Properties predicted by machine learning for known or invented materials

We ran ML-r²SCAN+rVV10 on Cs2Rb3Cl5 (P212121) and found that its estimated least direct gap slope with log volume is -3.02 eV. When Sc12Co6Pt (Im-3) is calculated with ML-DFT (r2SCAN), the bulk over shear modulus is 3.17. We ran ML-DFT (r2SCAN) on ZnMgTi (Fm-3m) and found that its absorption of a small sphere in water (700 to 1350 nm) is 4.33 μm²/μm³. When Pt2Ag4Zn (Cmmm) is calculated with ML-DFT (r2SCAN), the lowest plasmon is 12.1 eV. We ran ML-DFT (r2SCAN) on a (1 0 0) slab of Al7Mo (Im-3m) and found that its tensile surface stress averaged over directions is 1.30 N/m. When the TiIr3/diamond(110) metal-semiconductor junction is calculated with ML-r²SCAN with HSE06 band edges (remark: this method failed a lab check), the hole barrier is 0.98 eV. We ran ML-DFT (r2SCAN) on Ba2Rh4GaSn (P4/mmm) and found that its states at the Fermi level is 0.341 per eV per atom. We ran ML-DFT (r2SCAN) on Ca3Pd7P4 (C2/m) and found that its unscreened plasma energy of free electrons is 2.80 eV. When PInAl6 (P4/mmm) is calculated with ML-DFT (r2SCAN), the highest plasma frequency is 8.99 eV. We ran ML-r²SCAN+rVV10 with HSE06 band edges on N on Se's site in GeSe2 (P21/c) (in the growth that favours it most) (remark: further charges may be stable) and found that its formation energy with Fermi level at valence band top (charge 0) is 2.87 eV. We ran ML-DFT (r2SCAN) on Sr2Sc2O5 (Pbam) and found that its reflectance below the gap is 0.107. When La4Co3Ir3PdRh (P4/mmm) is calculated with ML-DFT (r2SCAN), the interband ε2 (1.25 eV) is 32.5. We ran ML-r²SCAN+rVV10 on MnCuAs6Pb4 (C2/m) and found that its net magnetic moment is 0.001 μB per atom. When CuAu2AlTe4 (I-42m) is calculated with ML-r²SCAN+rVV10, the volume is 28.3 Å³ per atom. We ran ML-GW (G0W0 from r²SCAN) on Ba3MoN4 (Pmn21) and found that its estimated band gap with spin-orbit coupling is 2.80 eV. We ran ML-DFT (r2SCAN) on Y2Ni5P2 (P4/mmm) and found that its reflectance (550 nm) is 56.1 %.